A fitted model's guesses for real and hypothetical materials (not simulated directly)

| compound | space group | system | method | specific surface energy [J m⁻²] |
|---|---|---|---|---|
| Zn2CdTeSe2 | Cmc21 | (310) surface | ML-r²SCAN+rVV10 | 0.44 |
| C10H18N2S2 | C2/c | (11-1) surface | ML-r²SCAN+rVV10 | 0.12 |
| Ba₂Mn₂Cu₂SiS₇ | P1̄ | (010)-oriented surface | ML-r²SCAN+rVV10 | 0.63 |
| Ni₂CoMoO₆ | P2/c | (110)-oriented surface | ML-r²SCAN+U | 1.03 |
| Ag₂ZnRuO₄ | P3̄ | (101̄2)-oriented surface | ML-DFT-r2SCAN | 0.89 |
| Be₃Al₂Cd₂TeSe₉ | R3̄ | (112̄0)-oriented surface | ML-r²SCAN+rVV10 | 0.44 |
| Y2W3Os | R-3m | (11-26) surface | ML-DFT-r2SCAN | 2.50 |
| ScTa3O3 | Pm-3m | (210) surface | ML-DFT-r2SCAN | 1.63 |
| Rh₅Ni₄ | I4/mmm | (301)-oriented surface | ML-DFT-r2SCAN | 2.08 |
| CaY₂ZrN₄ | P2/m | (101̄)-oriented surface | ML-DFT-r2SCAN | 1.08 |
| FeB | I4/mmm | (101) surface | ML-DFT-r2SCAN | 2.55 |
| BaCe₂PbO₆ | P4/mmm | (210)-oriented surface | ML-DFT-r2SCAN | 0.75 |